{"formula": "YMg4Rh2", "sg": "P42/mnm", "xc": "ML-r2SCAN", "estimated E_g [eV]": 0.0}
{"formula": "amorphous Ir35In36Sn29 oxide", "xc": "ML-r2SCAN+rVV10", "remark": "a learned potential made the glass", "per-atom formation energy [eV per atom]": -1.7}
{"formula": "LaInMo2O8", "sg": "P-3m1", "xc": "ML-r2SCAN+U", "enthalpy of formation [eV per atom]": -2.3}
{"formula": "oxovanadium(V) phosphate", "sg": "C2/m", "xc": "ML-r2SCAN+rVV10", "hole effective mass m_h* [m_e]": 3.1}
{"formula": "Mn3Se2S", "sg": "P-3m1", "xc": "ML-r2SCAN", "electronic contribution to the dielectric constant from r2SCAN": 8}
{"formula": "ScRh2Ge2", "sg": "I4/mmm", "case": "(001) facet", "xc": "ML-r2SCAN", "surface energy σ [J m-2]": 1.1}
{"formula": "amorphous Ge–Sr–O–N (25.7 at.% Ge, 16.5 at.% Sr, 37.6 at.% O and 20.2 at.% N)", "xc": "ML-r2SCAN", "remark": "a learned potential made the glass", "ΔE_form [eV per atom]": -1.9}
{"formula": "BTaO4", "sg": "P2/c", "case": "Si incorporated on the B sublattice", "xc": "an ML model of the study of a defect (r2SCAN, against HSE06's band edges)", "remark": "further charges may be stable", "E_f(defect) at E_F = (E_V + E_C)/2 for the most favorable chemical potentials [eV]": -0.2}